Machine-learning estimates, not calculations

surrogate HSE06 gives O-vacancy-assisted migration of O-site Cl in bixbyite yttria (No. 206) (1+ charge state) a migration barrier of 2.62 eV.
ML-predicted HSE06 gives Mg$_{Si}$–C$_{i}$ in diamond cubic silicon a pair binding energy (energy cost of separating the pair) for (Mg$_{Si}$–C$_{i}$)$^{•}$ from Mg$_{Si}^{×}$ + C$_{i}^{•}$ of 2.03 eV.
ML-HSE06 predicts that Al$_{Ga}$–N$_{O}$ in β-gallium(III) oxide (No. 12) has a pair binding energy (energy cost of separating the pair) for (Al$_{Ga}$–N$_{O}$)$^{•}$ from Al$_{Ga}^{×}$ + N$_{O}^{•}$ of -0.15 eV.
ML-estimated r2SCAN gives Co-vacancy-assisted migration of Co-site Br in hcp cobalt (No. 194) a migration barrier of 0.87 eV.
estimated HSE06 gives F$_{O}$–Cr$_{i}$ in monoclinic hafnia (No. 14) a pair binding energy (energy cost of separating the pair) for (F$_{O}$–Cr$_{i}$)$^{••}$ from F$_{O}^{•}$ + Cr$_{i}^{•}$ of -0.17 eV.
surrogate HSE06 predicts that V$_{In}$–Ni$_{i}$ in CuAu-I ordered In$_{0.5}$Ga$_{0.5}$As (No. 115) (ordered mixed crystal) has a pair binding energy (energy cost of separating the pair) for neutral pair from neutral constituents of 1.74 eV.
ML-estimated HSE06 gives C on O's site next to Cu on Sc's site in cubic Sc2O3 (Ia-3) (remark: shallow levels aren't counted) a (2-/3-) charge transition level above the VBM of 4.28 eV.
ML-estimated HSE06 predicts that I$_{N}$–In$_{Ga}$ in hexagonal gallium nitride (remark: shallow levels aren't counted) has a (2+/0) charge transition level above the VBM of 2.83 eV.
ML-HSE06 gives C$_{Al}$–Mn$_{i}$ in sapphire (aluminum oxide) (remark: shallow levels aren't counted) a (3-/4-) charge transition level above the VBM of 7.29 eV.
ML-HSE06 predicts that In$_{La}$–Mg$_{Al}$ in rhombohedral LAO (No. 167) has a pair binding energy (energy cost of separating the pair) for neutral pair from neutral constituents of 0.38 eV.
ML-estimated r2SCAN gives Sn hopping between interstitial positions in cuprite copper(I) oxide (No. 224) (neutral charge state) a migration barrier of 0.47 eV.
ML-HSE06 gives F$_{As}$–Na$_{Ga}$ in zinc-blende gallium arsenide (No. 216) a pair binding energy (energy cost of separating the pair) for (F$_{As}$–Na$_{Ga}$)$^{×}$ from F$_{As}^{••}$ + Na$_{Ga}$′′ of 2.56 eV.
estimated HSE06 gives Sc on Ge's site next to Y on Ge's site in alpha-quartz GeO2 (P3121) a pair binding energy (energy cost of separating the pair) for (Sc$_{Ge}$–Y$_{Ge}$)′′ from Sc$_{Ge}$′ + Y$_{Ge}$′ of -0.74 eV.
surrogate HSE06 gives Ga on C's site next to Ru on C's site in 4H-SiC (P63mc) a pair binding energy (energy cost of separating the pair) for (Ga$_{C}$–Ru$_{C}$)$^{×}$ from Ga$_{C}$′ + Ru$_{C}^{•}$ of 0.83 eV.
ML-predicted HSE06 predicts that Sn$_{Hf}$–Ti$_{Hf}$ in zircon-type hafnium silicate (remark: shallow levels aren't counted) has a (3-/4-) charge transition level below the CBM of 0.28 eV.
ML-predicted HSE06 predicts that Mg on Zn's site next to interstitial H in zinc-blende ZnS (F-43m) has a pair binding energy (energy cost of separating the pair) for (Mg$_{Zn}$–H$_{i}$)$^{•}$ from Mg$_{Zn}^{×}$ + H$_{i}^{•}$ of 0.18 eV.
ML-HSE06 predicts that Si hopping between interstitial positions in rhombohedral yttrium oxyfluoride (No. 166) (neutral charge state) has a migration barrier of 1.39 eV.
surrogate HSE06 predicts that B on Si's site next to Sn on Si's site in β-Si3N4 (P63/m) (remark: shallow levels aren't counted) has a (-/3-) charge transition level above the VBM of 4.69 eV.
ML-predicted r2SCAN gives Pt-vacancy-assisted migration of Pt-site Co in fcc platinum (No. 225) a migration barrier of 1.25 eV.
ML-HSE06 predicts that Al$_{W}$–Si$_{W}$ in 2H-tungsten diselenide (remark: shallow levels aren't counted) has an acceptor ionization energy (0/-) of 0.28 eV.
estimated r2SCAN predicts that H hopping between interstitial positions in rutile tin dioxide (No. 136) (1- charge state) has a migration barrier of 0.72 eV.
surrogate HSE06 predicts that interstitial Fe next to interstitial vanadium (V, which isn't a vacancy) in tetragonal SrTiO3 (I4/mcm) has a pair binding energy (energy cost of separating the pair) for (Fe$_{i}$–vanadium$_{i}$)$^{×}$ from Fe$_{i}^{×}$ + vanadium$_{i}^{×}$ of 0.29 eV.
ML-estimated HSE06 gives Ca on Si's site next to Mg on Si's site in alpha-quartz SiO2 (P3221) a pair binding energy (energy cost of separating the pair) for (Ca$_{Si}$–Mg$_{Si}$)′ from Ca$_{Si}^{×}$ + Mg$_{Si}$′ of 3.08 eV.
surrogate HSE06 gives N$_{O}$–Zr$_{Be}$ in wurtzite beryllium oxide (remark: shallow levels aren't counted) a (-/2-) charge transition level above the VBM of 9.47 eV.